crystal & symmetry & system & theory & remark & result \\
\hline
As2O2Sr2Zn3 & No. 139 & - & ML-DFT (r2SCAN) & - & electronic permittivity 8.01 \\
(110) O2SY2 surface & No. 58 & from the bulk band edges & ML-hybrid DFT (HSE06) & - & ionization potential 5.49 eV \\
BC4Ti5 & No. 87 & neutral V(C), C-rich & ML-DFT (r2SCAN) & - & formation energy 1.02 eV \\
Al6PdSc2 & No. 164 & - & ML-DFT (r2SCAN) & - & estimated band gap 0.00 eV \\
SrRhCd & P-62m & - & ML-DFT (r2SCAN) & - & resistivity at 300 K 31.1 μΩ cm \\
Cd3(CS3)(SeS3)(SH)2 & No. 62 & - & ML-r2SCAN+rVV10 & - & hole mass 2.27 m_e \\
bcc W(100) on top of hexagonal MnAs(10-10) & - & - & ML-r2SCAN+rVV10 & this method failed a lab check & work of separation 3.56 J/m² \\
a-As23Te24S53 & - & - & ML-r2SCAN+rVV10 & a learned potential made the glass & formation energy 0.04 eV/atom \\